Neural-network predictions for real and hypothetical materials

- double-layer CaThCl6: ML-r2SCAN+rVV10 (remark: this method failed a lab check) work of separation W_sep 0.35 J/m2
- double-layer Ta2PdTe6: ML-r2SCAN+rVV10 (remark: this method failed a lab check) work of separation W_sep 0.35 J/m2
- bilayer MgCu3Sb2(OH)6: ML-r2SCAN+rVV10 (remark: this method failed a lab check) work of separation W_sep 0.59 J/m2
- bilayer NiI2: ML-r2SCAN+rVV10 (remark: this method failed a lab check) work of separation W_sep 0.23 J/m2
- double-layer ScCuP2Se6: ML-r2SCAN+rVV10 (remark: this method failed a lab check) work of separation W_sep 0.26 J/m2
- double-layer ScGeTe3: ML-r2SCAN+rVV10 (remark: this method failed a lab check) work of separation W_sep 0.28 J/m2
- bilayer Pd2PTe2: ML-r2SCAN+rVV10 (remark: this method failed a lab check) work of separation W_sep 0.43 J/m2
- double-layer Hf5P2Te4: ML-r2SCAN+rVV10 (remark: this method failed a lab check) work of separation W_sep 0.38 J/m2
- double-layer Co2SbCl2: ML-r2SCAN+rVV10 (remark: this method failed a lab check) work of separation W_sep 0.31 J/m2
- double-layer GaO(OH): ML-r2SCAN+rVV10 (remark: this method failed a lab check) work of separation W_sep 0.82 J/m2
- double-layer CaPS3: ML-r2SCAN+rVV10 (remark: this method failed a lab check) work of separation W_sep 0.20 J/m2
- double-layer TaNiTe2: ML-r2SCAN+rVV10 (remark: this method failed a lab check) work of separation W_sep 0.37 J/m2
- double-layer ScAgP2S6: ML-r2SCAN+rVV10 (remark: this method failed a lab check) work of separation W_sep 0.24 J/m2
- double-layer ZrTe2: ML-r2SCAN+rVV10 (remark: this method failed a lab check) work of separation W_sep 0.32 J/m2
- bilayer Ta2SiSe4: ML-r2SCAN+rVV10 (remark: this method failed a lab check) work of separation W_sep 0.34 J/m2
- double-layer Lu2CBr2: ML-r2SCAN+rVV10 (remark: this method failed a lab check) work of separation W_sep 0.24 J/m2
- double-layer Nb3ReSe8: ML-r2SCAN+rVV10 (remark: this method failed a lab check) work of separation W_sep 0.36 J/m2
- bilayer VO(OH): ML-r2SCAN+rVV10 (remark: this method failed a lab check) work of separation W_sep 0.79 J/m2
- bilayer Zr5P2Te4: ML-r2SCAN+rVV10 (remark: this method failed a lab check) work of separation W_sep 0.38 J/m2
- double-layer NiO3: ML-r2SCAN+rVV10 (remark: this method failed a lab check) work of separation W_sep 0.40 J/m2
- double-layer Co3Sn2Se2: ML-r2SCAN+rVV10 (remark: this method failed a lab check) work of separation W_sep 0.48 J/m2
- double-layer Nb3TeI7: ML-r2SCAN+rVV10 (remark: this method failed a lab check) work of separation W_sep 0.26 J/m2
- bilayer HfNI: ML-r2SCAN+rVV10 (remark: this method failed a lab check) work of separation W_sep 0.28 J/m2
- double-layer SiSb2Te4: ML-r2SCAN+rVV10 (remark: this method failed a lab check) work of separation W_sep 0.33 J/m2